Machine-learning estimates, not calculations

Calculations on Ti(0001) on top of Mo-terminated cubic perovskite-type SrMoO₃(001) with surrogate r²SCAN+rVV10 (remark: this method has passed no lab check, and failed one on pairs that react) yield a W_sep of 4.1 J m-2.
Calculations on tetragonal NbPd₃(001)/orthorhombic SrHfO₃(101) with surrogate r²SCAN+rVV10 (remark: this method failed a lab check: work of separation) yield a W_sep of 2.5 J m-2.
With surrogate r²SCAN+rVV10, we obtain for trigonal Ni₂In₃(0001)/cubic ZrB₁₂(111) a W_sep of 2.4 J m-2.
Calculations on cubic HoTl(111)/cubic Cu₃Au(100) with surrogate r²SCAN+rVV10 yield a W_sep of 2.7 J m-2.
Calculations on tetragonal SnF₄(001)/trigonal La₂O₂S(011̄1) with surrogate r²SCAN+rVV10 yield a W_sep of 0.5 J m-2.
With surrogate r²SCAN+rVV10, we obtain for P-3m1 Ta2C(0001) on Pnma Cr3C2(101) a W_sep of 5.2 J m-2.
Calculations on B2 PrMg(100)/orthorhombic Y₃Ge₅(001) with surrogate r²SCAN+rVV10 yield a W_sep of 2.2 J m-2.
With surrogate r²SCAN+rVV10, we obtain for Sr(111) on top of MnP-type NiGe(011) (remark: this method has passed no lab check, and failed one on pairs that react) a W_sep of 2 J m-2.
With surrogate r²SCAN+rVV10, we obtain for Pm-3m PdCu3(110) on Pm-3m YMg(100) a W_sep of 3.5 J m-2.
With surrogate r²SCAN+rVV10, we obtain for tetragonal HfH₂(101)/hexagonal AuSn(0001) a W_sep of 2 J m-2.
Calculations on hexagonal CuScO₂(101̄0)/cubic SiGe(110) with surrogate r²SCAN+rVV10 yield a W_sep of 1 J m-2.
Calculations on cubic LaS(100)/brownmillerite Ba₂In₂O₅(100) with surrogate r²SCAN+rVV10 (remark: this method failed a lab check: work of separation) yield a W_sep of 2.3 J m-2.